As$_3$Ba$_3$Rh (F-43m)
functional: ML-r²SCAN
plasma frequency ω$_p$: 1.7 eV

film of Ni (001) on LaInO$_3$ (010)
functional: ML-r2SCAN+rVV10 with HSE06 band edges
n-type SBH: 1.9 eV

Ga(NMg$_3$)$_2$·2H$_2$O (P2$_1$/c)
functional: ML-r2SCAN+rVV10
effective mass of holes: 1.9 m0

In$_{0.25}$Al$_{0.75}$As$_{0.4375}$P$_{0.5625}$/In$_{0.3125}$Al$_{0.125}$Ga$_{0.5625}$As heterojunction, (110) orientation, at the in-plane lattice constant of ZnSe
functional: ML-HSE06+SOC
remark: this method failed a lab check
ΔE$_c$ (second layer relative to the first layer): -0.1 eV

Ti7N6 (R-3)
functional: ML-r²SCAN
compression modulus: 257 GPa

P6$_3$/mmc Ta$_2$GaC (0001)/P6$_4$22 TaSi$_2$ (0001) interface
functional: ML-r2SCAN+rVV10
remark: this method failed a lab check
work of separation per unit area: 5.5 J m⁻²

Au$_3$Pt on a-Al$_2$O$_3$
functional: ML-r²SCAN
remark: a learned potential made the glass
unrelaxed W$_{sep}$: 0.6 J m⁻²

amorphous Ge38Se53S9
functional: ML-r2SCAN+rVV10
remark: a learned potential made the glass
modulus of elasticity: 21 GPa

Hf$_3$N$_4$Rb (R3m)
functional: ML-r2SCANh
ΔE$_f$: -1.6 eV per atom

As$_6$BaMn$_4$ (P-6m2), barium vacancy ($\mathrm{V_{Ba}}$) diffusion, path: the easiest
functional: ML-r2SCAN on a learned potential's paths
diffusion barrier: 1.9 eV

ZrVSi (P4/nmm), neutral Zr vacancy, Zr-rich
functional: ML-r²SCAN
defect formation energy: 4.9 eV

(100)-oriented Cu$_4$La$_7$O$_{48}$Se$_{16}$Y surface (P2$_1$/c), from the bulk band edges
functional: ML-HSE
ionisation energy: 7.4 eV

(010)-oriented CdCrInTe$_4$ surface (P1), from the bulk band edges
functional: ML-r²SCAN
ionisation energy: 5.1 eV

melt-quenched amorphous SiO$_2$–Y$_2$O$_3$–P$_2$O$_5$ (68.4 mol% SiO$_2$, 25 mol% Y$_2$O$_3$, 6.6 mol% P$_2$O$_5$)
functional: ML-r2SCAN+rVV10
remark: a learned potential made the glass
energy of formation: -3.3 eV per atom

In$_{0.0625}$Al$_{0.9375}$As$_{0.5625}$Sb$_{0.4375}$/Al$_{0.0625}$Ga$_{0.9375}$As$_{0.0625}$Sb$_{0.9375}$ heterojunction, (001) orientation, at the in-plane lattice constant of In$_{0.375}$Ga$_{0.625}$As
functional: ML-HSE06+SOC
remark: this method failed a lab check
ΔE$_v$ (first layer relative to the second layer): -0.9 eV

CuLaOSb (P4/nmm), neutral oxygen vacancy, O-rich chemical potentials
functional: ML-r²SCAN
defect formation energy: 6.0 eV